Machine-learning estimates:

With ML-r2SCAN+rVV10, we obtain for Cs2Fe·5H2O (Cmcm) an effective mass of a hole (m*h) of 34 mₑ.

With ML-RPBE, we obtain for the (11-2) surface of TaNbNi4 (C2/m) an E_ads of CO (RPBE) of -1.70 eV.

Calculations on tetragonal Ag₄PdPt (111) (#123) with ML-r2SCAN+rVV10 yield a vacuum work function of 4.73 eV.

Calculations on the TiOs/c-BN(110) interface with ML-r2SCAN with HSE06 band edges (remark: this method failed a lab check) yield an n-type Schottky barrier of 3.11 eV.